Surrogate-model predictions

We ran estimated HSE06 on Cr migration by the interstitial mechanism in BN (F-43m) (zinc-blende, charge +1) and found that its migration barrier is 1.98 eV.

We ran ML-predicted r2SCAN on Se diffusing interstitially in scandium oxide Sc₂O₃ (Ia3̄) (bixbyite, q=0) and found that its migration barrier is 1.37 eV.

When W diffusing interstitially in C (Fd3̄m) (diamond-cubic, q=+1) is calculated with estimated r2SCAN, the migration barrier is 3.22 eV.

When vacancy-assisted diffusion of substitutional N on C sites in SiC (F4̄3m) (3C, q=+3) is calculated with ML-r2SCAN, the migration barrier is 4.71 eV.

When vacancy-assisted diffusion of substitutional Be on Ti sites in titanium oxide TiO₂ (I4₁/amd) (anatase, q=-6) is calculated with ML-predicted r2SCAN, the migration barrier is 1.89 eV.

When Ag diffusing interstitially in indium oxide In₂O₃ (Ia3̄) (bixbyite, q=+2) is calculated with estimated r2SCAN, the migration barrier is 0.65 eV.

We ran ML-r2SCAN on Au migration by the interstitial mechanism in SiO2 (P3221) (α-quartz, charge 0) and found that its migration barrier is 0.28 eV.

We ran ML-predicted HSE06 on Ge diffusing interstitially in Si₂N₂O (Cmc2₁) (orthorhombic, q=+4) and found that its migration barrier is 1.28 eV.

We ran ML-r2SCAN on vacancy-assisted diffusion of substitutional Ti on Ge sites in Ge (Fd3̄m) (diamond-cubic, q=-1) and found that its migration barrier is 1.37 eV.

We ran estimated r2SCAN on Ga diffusing interstitially in GeO₂ (P4₂/mnm) (rutile, q=+1) and found that its migration barrier is 0.49 eV.

We ran estimated r2SCAN on vacancy-assisted diffusion of substitutional La on Y sites in YOF (R3̄m) (rhombohedral, q=-3) and found that its migration barrier is 3.18 eV.